Estimates from a network trained on simulations for materials that may not exist.

Q: What does ML-HSE06 give for Sm replacing Zn in Zn4SeS3 (space group P-43m) (remark: further charges may be stable; 4f levels left out)?
A: The ε(0/+1) − Ev is 2.98 eV.

Q: What does ML-HSE06 give for an O antisite on the Tl site in Tl12Si5O16 (space group I23) (remark: further charges may be stable)?
A: The ε(0/+1) − Ev is 0.66 eV.